Machine-learning estimates for possibly hypothetical materials (not first-principles results)

ML-HSE gives BaCa3NiHgO6 in Cm a predicted band gap of 3.0 eV.

ML-r²SCAN predicts that non-crystalline GeO2-Al2O3-B2O3 (molar ratio 71.8:14.7:13.5) (remark: a learned potential made the glass) has a static dielectric constant of 5.9.

ML-r2SCAN+rVV10 gives a (212)-oriented surface of PtSb2Si in P4/mmm a work function of 4.5 eV.

ML-r2SCAN+rVV10 predicts that a Ni(111) contact to single-layer SnS has a unrelaxed work of separation of 1.7 J/m².

ML-r2SCAN+rVV10 with HSE06 band edges predicts that Sb vacancy in RbKCa2Sb2 in P4mm (remark: further charges may be stable) has a transition level above valence band (+1/0) of 1.8 eV.

ML-r2SCAN with HSE06's shift gives non-crystalline Si0.69B0.21Y0.1O0.96N0.59 (remark: a learned potential made the glass; this method failed a lab check) a predicted Tauc gap of 5.0 eV.

ML-HSE predicts that F6GaKRb2 in Fm-3m has an electronic permittivity of 2.0.

ML-HSE06 + spin-orbit coupling predicts that the interface of InAlAs (In fraction 0.5) with InAs, pseudomorphic on In0.75Al0.25As(001) (remark: this method failed a lab check) has an electron barrier from the first layer into the second of -0.7 eV.

ML-HSE gives Ge6H10MnN8O in P-1 a predicted band gap of 3.1 eV.

ML-r²SCAN gives non-crystalline In2O3-Ga2O3-ZnO-SnO2 (molar ratio 24.5:19.4:31.7:24.5) (remark: a learned potential made the glass) a static dielectric constant of 14.

ML-r2SCAN+rVV10 predicts that P4/nmm PbClF(001) on Fd-3m Ge(100), fit 3 (remark: this method failed a lab check) has a work of separation of 0.4 J/m².

ML-r²SCAN gives C3Ge3W in P4/nmm a predicted band gap of 0.0 eV.

an ML model of the study of a defect (r2SCAN, against HSE06's band edges) predicts that interstitial H in Tl2USnS4 in P2/m (remark: further charges may be stable) has a defect's formation energy in mid-gap, under the growth that favours it of 1.4 eV.

ML-r²SCAN predicts that La2PtSn in Amm2 has a predicted band gap of 0.0 eV.

ML-r2SCAN+rVV10 gives monolayer MoSSe (Se side down) on TaN(110) a unrelaxed work of separation of 1.4 J/m².

ML-r2SCAN+rVV10 with HSE06 band edges predicts that a Fm-3m TaN(100)/P63/mmc MoS2(0001) stack, lattice match 2 (remark: this method failed a lab check) has an electron barrier of 0.4 eV.

ML-r²SCAN predicts that CaZn on a-HfO2 (remark: a learned potential made the glass) has a unrelaxed work of separation of 2.6 J/m².

ML-r²SCAN gives a (11-22)-oriented surface of B3Ru2 in P63/mmc a work function of 4.7 eV.

ML-r2SCAN+rVV10 predicts that Al2Ba5S8Si3Te6 in P1 has a hole mass of 1.2 m_e.

ML-r2SCAN+rVV10 gives a film of Sr(001) on B-terminated aluminium diboride-structured VB2(0001) (remark: this method failed a lab check) a work of separation of 2.7 J/m².

ML-r²SCAN predicts that the Ti2Pd3/O-terminated diamond(001) contact has an interface energy of -4.5 J/m².

ML-r2SCAN on a learned potential's paths gives Ca vacancy migration in Ba2C2CaLa2Sc in P-3m1 (path: the easiest) a migration barrier of 0.8 eV.

ML-r²SCAN predicts that a-Co72B15Ti13 (remark: a learned potential made the glass) has a formation energy of -0.1 eV/atom.

ML-r2SCAN+rVV10 with HSE06 band edges gives a P6/mmm YSi2(10-11)/R3m Sb2TeSe2(0001) stack (remark: this method failed a lab check) an electron barrier of -0.3 eV.